Estimates, from a fitted model

Table. ML-estimated shear modulus [gigapascals].
P$_{2}$Ca$_{3}$ (R$\bar{3}$m, No. 166): 25.8
CaAs$_{2}$H$_{4}$SeO$_{9}$: 23.6
BaSb: 16.9
Zr2Sc8SnC7: 91
Mn$_{0.98}$Mg$_{0.004}$Ni$_{0.006}$Ca$_{0.01}$CO$_{3}$: 48.0
GdK$_{2}$H$_{5}$: 17.6
TiNi$_{2}$P$_{2}$Pt: 71
KTmTe$_{2}$O$_{8}$: 39.6
Sr$_{8}$Ga$_{27.5}$Si$_{4}$Ge$_{14.5}$: 32.4
HgNaK$_{2}$I$_{5}$: 5.00
SiBi$_{4}$Se$_{8}$: 17.8
ZnV: 68
Ba$_{3}$P$_{5}$: 20.8
LaAl$_{0.17}$Ni$_{4.83}$: 61
ScNd2CuSe4: 33.2
Sr2TiGeO6: 101
magnesium selenite: 58
Os$_{0.87}$Pt$_{0.13}$: 241
rhodium(III) bromide (P2$_{1}$/c, No. 14): 13.0
Ga$_{2}$Dy$_{2}$CaO$_{7}$: 61
Pd$_{3}$Gd$_{2}$Se$_{6}$O$_{18}$: 19.8
MgNi2Sb2Zr: 55
Co$_{4}$O: 61
Cd2Si0.4048Ge0.0352Sn0.55Bi0.01: 21.6
TaGaSrO$_{5}$: 54
Ta3H4C6Se4: 17.1
Ni$_{4}$Se$_{8.27}$Sn$_{3.73}$: 25.8
Al6P: 40.0
Nb$_{0.75}$Ta$_{0.25}$N$_{0.81}$O$_{0.13}$: 156
NaFeC4O4: 13.2
Ba0.92Ni4Sn1.95Sb10.05: 42.2
Ti0.92Mo0.08C0.98: 196